Surrogate-model predictions

Fm-3m Pd(111) deposited on P2_1/c MoO2(100) was studied in surrogate r2SCAN+rVV10, where its work of separation equals 2.06 J m⁻².
Cmc21 Cs2Se3(010) on P21/c Ca3WO6(001) was studied in surrogate r2SCAN+rVV10, where its work of separation equals 0.45 J m⁻².
Within surrogate r2SCAN+rVV10, I4/mmm In(101) on Cmcm CsCuO(110) (remark: this method failed a lab check: work of separation) is found to have a work of separation of 0.34 J m⁻².
Fm-3m Ag(110) deposited on R-3 Y6WO12(10-11) was studied in surrogate r2SCAN+rVV10 (remark: this method failed a lab check: work of separation), where its work of separation equals 1.2 J m⁻².